These calculated values have been blurred a little, so none is exact.

According to approximate HSE06+SOC, the CBO (Al0.625Ga0.375N relative to Al0.4375Ga0.5625N) for an AlxGa1−xN (x = 0.4375)/AlxGa1−xN (x = 0.625) heterostructure (substrate: AlN(10−10)) equals about 0.27 eV.
If approximate r²SCAN (VASP, relaxed, spin orbit: False) is used for In_Si at the a-Ti0.50Si0.50/Si contact (plane 3, site 2, 4 Si neighbours, sample 9), the resulting ΔΦBn is 0.19 eV.
If you need the E_seg at the most stable site for Ti in Mo at 550 K, approximate r²SCAN gives about -0.15 eV.
We report the approximate HSE06 (VASP, unrelaxed, k points: 2) E_seg relative to the bulk for the B-for-Si substitution in layer 2 of a-Ti0.50(Si,Ge)0.50/Si0.5Ge0.5 interface sample 13 (site 1, NN: 1 Ge + 3 Si) as about -0.23 eV.
The predicted energy of segregation to the interface from within GaAs for bismuth substituted for arsenic at the interface of AlAs grown on GaAs(001) (1.56×10¹⁴ per cm²), using approximate HSE06, is about 0.06 eV.
Here the energy of segregation to the interface from within In0.25Ga0.75As for C in place of As at the interface of In0.25Ga0.75As on GaAs(001) (0.78×10¹⁴ per cm²) is given by approximate r²SCAN as 0.1 eV.
Estimated CBO (BaAgSb relative to HfSe2) for hexagonal BaAgSb(0001) on a trigonal HfSe2(0001) substrate (approximate r²SCAN+rVV10 with HSE06 band edges): about 0.72 eV.
What does approximate HSE06 give for the charge-state transition level (+/0) under the CBM of a La dopant on a Hf site adjacent to antisite Si on the Hf sublattice in hafnon (HfSiO4) (remark: the host may rearrange around La_Hf–Si_Hf(+1))? about 6.49 eV.
In this work, the migration energy in the (0 0 1) plane for vacancy-assisted diffusion of substitutional F on O sites in La2O3 (P-3m1, hexagonal, charge state +3) (remark: The guest and the vacancy have formal charges of one sign, so they may repel, and be kept together only by the definition) at the approximate HSE06 level is about 0.33 eV.
The approximate HSE06 data give the charge-state transition level (-/2-) referenced to the VBM for an In-vacancy complex in Si as about 1.12 eV.
The energy change on moving the impurity from bulk germanium to the interface that approximate HSE06 assigns to O_i at the Ge/Si0.25Ge0.75(001) heterointerface (1.59×10¹⁴ per cm²) (remark: the alloy is an ordered stand-in) is -1.82 eV.
